Estimates for ideal, clean interfaces

Formula  Method  Remark  Interface separation energy [J m-2]
P6222 NbGe2(10-10) on P213 PdGa(100)  ML-r2SCAN+rVV10  -  2.5
Fm-3m Pt(110) on I-42d CuInTe2(110)  ML-r2SCAN+rVV10  this method failed a lab check: work of separation  2.54
Ti2C (100)/CuInTe2 (001) junction  ML-r2SCAN+rVV10  this method failed a lab check: work of separation  2.29
Cu (100)/Nb3Au (100) junction  ML-r2SCAN+rVV10  -  3.88
SrTl (110)/CoPt (001) junction  ML-r2SCAN+rVV10  -  2.59
P63/mmc Hf(0001) on Pm-3m TmIn3(110)  ML-r2SCAN+rVV10  -  2.71
Ni3B (010)/TiTc (111) junction  ML-r2SCAN+rVV10  -  5.08
VN (100)/SrGa4 (112) junction  ML-r2SCAN+rVV10  -  1.04